Estimates, from a fitted model

ML-estimated lattice constant a [Å]:
intermetallic CoRu3 (P63/mmc) is 3.595
Cd0.92Fe0.08S (P63mc) is 4.484
Te0.9Nb0.1O2.971 (P4/nmm) is 4.835
Sr2Zr0.54Ti1.46O6 (strontium zirconium titanium oxide) (Pm-3m) is 4.095
Ta0.74Nb0.26C (tantalum niobium carbide) (Fm-3m) is 4.516
intermetallic NdZn12 (I4/mmm) is 9.97
SrV6Se8 (strontium vanadium selenide) (R-3) is 8.26
intermetallic V0.1Bi2Pt0.9 (Pa-3) is 8.34